Predictions of a model fitted to DFT for real and hypothetical materials.

With ML-r2SCAN+rVV10, we obtain for Na2Mg4Se2SO2 [No. 7] a rigidity modulus of 32.4 GPa.

Calculations on the (0001) surface plane of Sb2Ge2Te5 [No. 164] with ML-r2SCAN+rVV10 yield a VBM depth below vacuum of 4.83 eV.

Calculations on the (100) surface plane of AlZnNO [No. 129] (from the bulk band edges) with ML-r²SCAN yield a VBM depth below vacuum of 5.23 eV.

With ML-r2SCAN+rVV10, we obtain for C8H3Cl3As2Se2 [No. 7] an electron band mass of 2.55 m₀.

With ML-r2SCAN+rVV10, we obtain for Fr2KRa3ScBr6Cl6 [No. 143] an electron band mass of 22.4 m₀.

Calculations on Li9Ag3As4 [No. 121] with ML-r2SCAN+rVV10 yield an electron band mass of 0.216 m₀.

With ML-r²SCAN, we obtain for FeZr3C4 [No. 139] a rigidity modulus of 158 GPa.

With ML-HSE06, we obtain for Sb on Sn's site in Al4SnO7 [Pmn21] (remark: further charges may be stable) a (0/-1) CTL above the VBM of 3.77 eV.

With ML-r2SCAN+rVV10 with HSE06 band edges, we obtain for P-3m1 PtS2(0001) on F-43m CuBr(110) a VBO (PtS2 − CuBr) of -0.09 eV.

With ML-r2SCAN and r2SCAN+rVV10, we obtain for La9GaTe6Au2S12 [No. 144] a total (electronic + ionic) dielectric constant of 19.8.

Calculations on C15H19NO3S [No. 2] with ML-r²SCAN (remark: without LO-TO splitting) yield a top zone-centre optical mode of 3184 cm^-1.

Calculations on CrSBr(001) on a HfSe2(0001) substrate with ML-r2SCAN+rVV10 with HSE06 band edges yield a VBO (CrSBr − HfSe2) of -1.07 eV.

With ML-r²SCAN, we obtain for GeMg3 [No. 139] a rigidity modulus of 26.3 GPa.

With ML-r²SCAN, we obtain for Al2O3 covered by crystalline AgNi, with 7 O/nm² at the interface (remark: a learned potential made the glass) a work of separation with slabs frozen at the interface geometry of 2.11 J/m^2.

Calculations on Sr2MgGe2O7 [No. 113] with ML-DD-r2SCANH with spin-orbit coupling yield an estimated E_gap of 7.46 eV.

With ML-r2SCAN+rVV10, we obtain for the Mo3Si(100)/SrTiO3(100) interface (remark: this method failed a lab check) an interface separation energy of 2.32 J/m^2.